Surrogate-model predictions for possibly hypothetical materials (not simulated directly)

Calculations on SrCaPd2Ga2 in P-3m1 with ML-r2SCAN meta-GGA yield an ε2^inter(1 eV) of 16.0.